Note: every value here is a machine-learned estimate of the named method's result; none was calculated or measured. Some random noise has been added.

Next is niobium (110) deposited over 11.8 Cl atoms per square nanometre on molybdenum dioxide (010) (remark: this method has passed no lab check, and failed one on pairs that react), where estimated r²SCAN+rVV10 puts the relaxed work of separation (impurity left on the energetically preferred surface) at 0.51 J/m^2.
Turning to copper (111) on ε-TaN-structured tantalum nitride (112̄0) with Cr at 0.20 monolayer coverage trapped beneath the film (remark: this method has passed no lab check, and failed one on pairs that react), the estimated r²SCAN+rVV10 work of separation amounts to 1.6 J/m^2.
The interfacial work of separation (both surfaces relaxed, impurity retained by the one that binds it more strongly) obtained with estimated r²SCAN+rVV10 for tungsten (110) on yttrium orthoaluminate (010) with Cr at 4.6 atoms per nm² where the two meet (remark: this method failed a lab check: a work of adhesion's change between two substrates) is 3.3 J/m^2.
Applied to the zinc (0001)/rutile-structured silica (100) interface after the addition of H at a coverage of 0.40 ML (remark: not checked against measurements), estimated r2SCAN gives the work of separation (relaxed separated slabs minus the joined interface, per unit area, with the impurity on its preferred side) as 0.3 J/m^2.
When the silver (001)/zinc oxide (101̄0) stack with 10.9 atoms/nm² of H between the layers (remark: not checked against measurements) is treated with estimated r2SCAN, the interfacial work of separation is 0.76 J/m^2.
For gold (111) bonded to nickel disilicide (110) with 0.18 ML of F in between (remark: not checked against measurements), the work of separation expected from estimated r2SCAN is 0.81 J/m^2.
